# ML estimates for real and hypothetical materials (not simulated directly)

Task: estimate the ML-HSE06 result for Si_N in Ga₁₀Ge₃N₂₀Sn₂Sr₅ [I4̄2m, No. 121] (remark: further charges may be stable).
Answer: E(0/1-) - E_VBM 1.79 eV

Q: What does ML-r2SCAN+rVV10 give for a-Sb₃₆Se₄₅S₁₉ (at.%) (remark: a learned potential made the glass)?
A: The mass density (ρ) is 4.83 g/cc.

Q: What does ML-r2SCAN with HSE06's shift give for amorphous Ge19S68Te13 (remark: a learned potential made the glass; this method failed a lab check)?
A: The estimated Eg (Tauc) is 1.71 eV.

Task: estimate the ML-r²SCAN result for Li4La2Co3Pt3 [P6/mmm].
Answer: formation energy from the elements -0.45 eV per atom

Task: estimate the ML-r2SCAN+rVV10 with HSE06 band edges result for the Cd(0001)–single-layer α-In₂Se₃ (octahedral In down) interface (remark: this method failed a lab check).
Answer: n-type Schottky barrier -0.57 eV

Task: estimate the ML-r²SCAN result for In₄La₄O₁₁ [P1, No. 1].
Answer: estimated bandgap 1.59 eV

Task: estimate the ML-r²SCAN result for a (001) slab of Ni₂Y₃ [C2/m, No. 12].
Answer: work function 2.94 eV

Q: What does ML-r2SCAN with HSE06's shift give for a-(TiO₂)₀.₇₀₄(La₂O₃)₀.₂₅₈(GeO₂)₀.₀₃₈ (remark: a learned potential made the glass; this method failed a lab check)?
A: The estimated Eg (Tauc) is 4.43 eV.

Q: What does ML-r2SCAN with HSE06 band edges give for Au₅Sn/diamond(110) (remark: this method failed a lab check)?
A: The n-type Schottky barrier is 3.91 eV.

Q: What does ML-r²SCAN give for As₂CaO₆ [P6₃/mcm, No. 193]?
A: The B0 is 133 GPa.

Q: What does ML-r2SCAN with HSE06 band edges give for IrSn/Ge(110) (remark: this method failed a lab check)?
A: The n-type Schottky barrier is 0.66 eV.

Task: estimate the ML-r2SCAN+rVV10 result for the Zn(0001)–single-layer arsenene interface.
Answer: unrelaxed interfacial cleavage energy 0.47 J m⁻²

Q: What does ML-r²SCAN give for GdSi₂/GaN(0001̄)?
A: The interface energy per unit area is 0.23 J m⁻².

Q: What does an ML model of a learned potential give for a-As₄₆Sb₁₄Te₄₀ (at.%)?
A: The mass density (ρ) is 5.49 g/cc.

Q: What does ML-HSE06 give for Al₃InSb₄ [P4̄3m, No. 215]?
A: The estimated bandgap is 1.49 eV.

Task: estimate the ML-r²SCAN result for neutral v_Cd in CdO₂Tl [P4/mmm, No. 123] (Cd-rich growth conditions).
Answer: formation energy E_f 2.21 eV

Task: estimate the ML-r²SCAN result for Cu in Ti at 600 K.
Answer: ΔG_seg (bulk → GB) -0.40 eV

Q: What does ML-r2SCAN+rVV10 give for Amm2 BaTiO3(100) on P-3m1 Tm2O2S(0001), fit 3 (remark: this method failed a lab check)?
A: The work of interfacial separation is 1.36 J m⁻².

Task: estimate the ML-r2SCAN+rVV10 result for BeMgO₂ [Pmn2₁, No. 31].
Answer: effective mass of a hole (m*h) 1.86 m0

Task: estimate the ML-r2SCAN+rVV10 with HSE06 band edges result for the PtAl(110)/IrF₃(0001) interface (remark: this method failed a lab check).
Answer: n-type Schottky barrier 1.70 eV

Q: What does ML-r²SCAN give for a (202̄1) slab of HgPd [P6₃/mmc, No. 194]?
A: The work function is 4.52 eV.

Task: estimate the ML-r2SCAN+rVV10 with HSE06 band edges result for the Sb₂Te(0001)/InSe(0001) [P6̄m2] interface (remark: this method failed a lab check).
Answer: n-type Schottky barrier -0.10 eV

Q: What does ML-r2SCAN+rVV10 give for HfSi₂(010) on ferroelectric orthorhombic HfO₂(110) (remark: this method failed a lab check)?
A: The work of interfacial separation is 2.15 J m⁻².

Q: What does ML-r²SCAN give for NiGeS3 [Amm2]?
A: The static k value is 7.5.